# ML estimates for real and hypothetical materials (not first-principles results)

Crystal  Symmetry  Method  Splitting of the top two valence bands [eV]
NaIBr₄  C2/c  ML-r2SCAN+rVV10  0.002
Sr6Ag2Rh2Se5S4  Cmcm  ML-DFT (r2SCAN)  0.002
CsTl₂LaF₆  R3  ML-r2SCAN+rVV10  0.463
Na₃Sr₅AtS₄O₂  Pm3̄m  ML-r2SCAN+rVV10  0.000
C₁₆H₁₂MnN₈  C2/c  ML-r2SCAN+rVV10  0.005
BiPO₄  Pnma  ML-r2SCAN+rVV10  0.000
BiNbF₁₀  P1̄  ML-r2SCAN+rVV10  0.002
Li6H6BBrO2  P-1  ML-r2SCAN+rVV10  0.019
K₂CeZnTe₄  P2/m  ML-r2SCAN+rVV10  0.106
Sc₂CrF₈  C2/m  ML-r2SCAN+U  1.591
BaSr₂CaSi₂O₈  P3̄m1  ML-DFT (r2SCAN)  0.003
C₃H₁₄N₂O₁₁S₂U  P1̄  ML-r2SCAN+rVV10  0.012
C₁₆H₃₀N₄O₂S₂  P1̄  ML-r2SCAN+rVV10  0.070
MgY₂O₄  Fd3̄m  ML-DFT (r2SCAN)  0.000
Na₂AgBiBr₆  R3  ML-r2SCAN+rVV10  0.176
Ba₄CaAl₂Au₂S₉  C2/c  ML-r2SCAN+rVV10  0.004